Estimated by a model fitted to DFT

{"compound": "Pm-3m HoTl(111) on Pm-3m HoHg(110)", "method": "ML-predicted r2SCAN+rVV10", "work of interfacial separation [J m-2]": 1.9}
{"compound": "C2/c Pd5B2(100) on Fd-3m PrPt2(110)", "method": "ML-predicted r2SCAN+rVV10", "work of interfacial separation [J m-2]": 3.1}
{"compound": "CrO2(100) (P42/mnm)/NbSe2(0001) (P63/mmc)", "method": "ML-predicted r2SCAN+rVV10", "work of interfacial separation [J m-2]": 0.7}
{"compound": "SrSb2O6(10-12) (P-31m)/Ta3N5(110) (Cmcm)", "method": "ML-predicted r2SCAN+rVV10", "work of interfacial separation [J m-2]": 1.7}